Machine-learning estimates, not calculations

| Formula | Space group | System | Method | Result |
|---|---|---|---|---|
| monoclinic zirconia | - | Cl–Nb defect pair (Cl_O–Nb_Zr) | surrogate HSE | binding energy for neutral pair from neutral constituents (isolated defects minus complex) 1.07 eV |
| 2H-MoS2 | P63/mmc | Ag on Mo's site next to Ba on Mo's site | ML-estimated HSE | binding energy for n-type limit, E_F = E_c (isolated defects minus complex) -0.4 eV |
| zincite (zinc oxide) | - | vacancy–C defect pair (V_O–C_i) | ML-estimated HSE | binding energy for V_O^0 + C_i^0 -> (V_O-C_i)^0 (isolated defects minus complex) 1.08 eV |
| α-Al2O3 | R-3c | C on O's site next to Sb on Al's site | ML-estimated HSE | binding energy for C_O^-1 + Sb_Al^+2 -> (C_O-Sb_Al)^+1 (isolated defects minus complex) 2.79 eV |
| hexagonal lanthanum oxide | - | In replacing La neighboring vanadium in an interstitial position | estimated HSE | binding energy for n-type limit, E_F = E_c (isolated defects minus complex) 0.49 eV |
| bixbyite indium oxide | - | Mn–Zn defect pair (Mn_In–Zn_In) | estimated HSE | binding energy for Mn_In^+1 + Zn_In^+1 -> (Mn_In-Zn_In)^+2 (isolated defects minus complex) 0.4 eV |
| 3C-silicon carbide | - | Be–O defect pair (Be_Si–O_Si) | ML-estimated HSE | binding energy for neutral pair from neutral constituents (isolated defects minus complex) 2.82 eV |
| α-quartz silica | - | Ca–F defect pair (Ca_Si–F_i) | ML-predicted HSE | binding energy for Ca_Si^-2 + F_i^-1 -> (Ca_Si-F_i)^-3 (isolated defects minus complex) -0.82 eV |
| HfO2 | Pca21 | P on O's site next to Sn on Hf's site | surrogate HSE | binding energy for P_O^-1 + Sn_Hf^0 -> (P_O-Sn_Hf)^-1 (isolated defects minus complex) 0.8 eV |
| wurtzite aluminum nitride | #186 | Cd–vacancy defect pair (Cd_Al–V_Al) | estimated HSE | binding energy for Cd_Al^0 + V_Al^+1 -> (Cd_Al-V_Al)^+1 (isolated defects minus complex) 0.79 eV |
| rhombohedral perovskite lanthanum aluminate | - | Ge–Ta defect pair (Ge_Al–Ta_La) | estimated HSE | binding energy for neutral pair from neutral constituents (isolated defects minus complex) 0.29 eV |
| HfZrO4 | Pc | Te on O's site next to interstitial H, an ordered alloy | ML-estimated HSE | binding energy for neutral pair from neutral constituents (isolated defects minus complex) 0.44 eV |
| β-gallium oxide | #12 | F–La defect pair (F_O–La_Ga) | ML-predicted HSE | binding energy for neutral pair from neutral constituents (isolated defects minus complex) 0.25 eV |
| InGaZnO4 | P2/m | Al on Zn's site next to Sc on Zn's site, an ordered alloy | ML-HSE | binding energy for p-type limit, E_F = E_v (isolated defects minus complex) -0.26 eV |
| β-silicon nitride | - | C–Sn defect pair (C_Si–Sn_Si) | ML-predicted HSE | binding energy for p-type limit, E_F = E_v (isolated defects minus complex) 0.6 eV |
| alpha-gallium nitride | - | W–K defect pair (W_Ga–K_i) | ML-estimated HSE | binding energy for W_Ga^0 + K_i^+1 -> (W_Ga-K_i)^+1 (isolated defects minus complex) 0.32 eV |